Estimates, from a fitted model

For each compound: ML-estimated lattice parameter c [Å]; ML-estimated isotropic shear modulus [GPa]; ML-estimated bulk modulus B [GPa]
ErAlCo4 (space group P6/mmm) = 3.972, 59, 141
Au3Ti7Er (space group R-3c) = 8.22, 57, 133
PdGaCsF6 (space group P-31c) = 7.48, 19.2, 40.7
Al3Mn6RbH42S2O38 (space group R-3) = 10.53, 18.3, 36.9
Bi4Al3ErO12 (space group R32) = 11.39, 52, 107
Co11CrDy (space group I4/mmm) = 5.21, 72, 162
Hf3TiO8 (space group P42/nmc) = 7.74, 87, 180
HfCe3As5 (space group P6_3/mcm) = 6.62, 48.7, 85
Cu2CoCa2Te2O2 (space group I4/mmm) = 18.46, 28.9, 65
InLa (space group P4/mmm) = 7.17, 20.7, 48.8
LiH3Ge3Ag3BrO3 (space group R3m) = 12.34, 14.8, 37.8
Bi2LaFS4 (space group P4/mmm) = 13.26, 29.1, 58
IrRb6Br3 (space group R-3c) = 15.75, 5.7, 13.1
LaCuSn3 (space group I4mm) = 12.51, 28.3, 68
NdGe2In2 (space group I4/mmm) = 9.18, 26.8, 66
V2As0.51S0.49C (space group P6_3/mmc) = 12.91, 114, 199
SiMoAs3O11 (space group R-3c) = 13.41, 29.9, 35.7
Ga2BaGe2 (space group P-3m1) = 8.38, 32.8, 54
LiClCu5V2O10 (space group P-3) = 6.82, 32.7, 74
Fe2Zn2P2O9 (space group P3c1) = 9.50, 37.1, 88
CuSr4F5 (space group I4/m) = 8.23, 25.1, 49.1
GaB2Ni2 (space group I4/mmm) = 7.24, 89, 189
O6IrPb4 (space group R-3c) = 9.32, 25.9, 66
NdSBrO3 (space group P4/nmm) = 8.86, 23.2, 44.7
GdSiIr (space group P-62m) = 4.336, 67, 144
YbB2Os3 (space group P6/mmm) = 3.248, 112, 267
LaSb2O (space group P4/nmm) = 11.19, 27.1, 62
NiErSbO (space group P4/nmm) = 9.53, 36.7, 96
Sn6Mo6Tb (space group P6/mmm) = 9.34, 83, 138
VPr3Sb5 (space group P6_3/mcm) = 6.16, 33.7, 70
Pt4Os2Eu (space group P4/ncc) = 6.05, 85, 222
Mo0.9Cr0.1Al2 (space group P6_222) = 7.25, 86, 152